## bilayer BiSeO4(OH)
ML-r2SCAN+rVV10 results
remark: this method failed a lab check
work of separation: 0.369 J/m²

## double-layer InSCl
ML-r2SCAN+rVV10 results
remark: this method failed a lab check
work of separation: 0.210 J/m²

## bilayer GaTe
ML-r2SCAN+rVV10 results
remark: this method failed a lab check
work of separation: 0.232 J/m²

## bilayer ThTe3
ML-r2SCAN+rVV10 results
remark: this method failed a lab check
work of separation: 0.294 J/m²